Neural-network predictions (not simulated directly).

According to ML-DFT (r2SCAN), In₂SeS (R3m) has a mean linear thermal expansion at 300 K of 10.3 ppm/K.
According to ML-r²SCAN, quasi-harmonic to first order, Zn₁₉B₂N₉ (P6₃mc) has a mean linear thermal expansion at 300 K by r2SCAN of 12.2 10⁻⁶/K.
At the ML-r²SCAN, quasi-harmonic to first order level, HfZrO (I4₁md) shows a mean linear thermal expansion at 300 K by r2SCAN of 6.3 10⁻⁶/K.
At the ML-r²SCAN, quasi-harmonic to first order level, SrTbScSe₄ (Pnma) shows a mean linear thermal expansion at 300 K by r2SCAN of 12.8 10⁻⁶/K.
According to ML-r²SCAN, quasi-harmonic to first order, Hf₂Pt (I4/mcm) has a mean linear thermal expansion at 300 K by r2SCAN of 8.5 10⁻⁶/K.
According to ML-r²SCAN, quasi-harmonic to first order, YCoP₄ (Pc) has a mean linear thermal expansion at 300 K by r2SCAN of 8.5 10⁻⁶/K.
According to ML-r²SCAN, quasi-harmonic to first order, LaBeB₉S₇O (Cc) has a mean linear thermal expansion at 300 K by r2SCAN of 5.2 10⁻⁶/K.
At the ML-r²SCAN, quasi-harmonic to first order level, Gd₃I₄ (R3̄) shows a mean linear thermal expansion at 300 K by r2SCAN of 18.0 10⁻⁶/K.
At the ML-r²SCAN+rVV10, quasi-harmonic to first order level, Mn9Co3Sb2As3 (P63mc) shows a mean linear thermal expansion at 300 K by r2SCAN of 16.1 10⁻⁶/K.
At the ML-r²SCAN, quasi-harmonic to first order level, Ag₆Au₅Sb (Immm) shows a mean linear thermal expansion at 300 K by r2SCAN of 21.1 10⁻⁶/K.
According to ML-DFT (r2SCAN), CuYbO2 (R-3m) has a mean linear thermal expansion at 300 K of 3.8 ppm/K.
At the ML-r²SCAN, quasi-harmonic to first order level, Hf5ScTc6C10 (Cmme) shows a mean linear thermal expansion at 300 K by r2SCAN of 5.5 10⁻⁶/K.
At the ML-r²SCAN, quasi-harmonic to first order level, Rb₆Na₂Ac₄Np₃TeO₂₄ (P1) shows a mean linear thermal expansion at 300 K by r2SCAN of 12.5 10⁻⁶/K.
At the ML-r²SCAN, quasi-harmonic to first order level, MgV₃MoPC₃ (Pnma) shows a mean linear thermal expansion at 300 K by r2SCAN of 7.0 10⁻⁶/K.
At the ML-r²SCAN, quasi-harmonic to first order level, Sr₄Dy₂NiGd₂O₁₁ (C2/m) shows a mean linear thermal expansion at 300 K by r2SCAN of 11.0 10⁻⁶/K.
At the ML-r²SCAN, quasi-harmonic to first order level, Ti₂Ir₃Al (Cmmm) shows a mean linear thermal expansion at 300 K by r2SCAN of 8.0 10⁻⁶/K.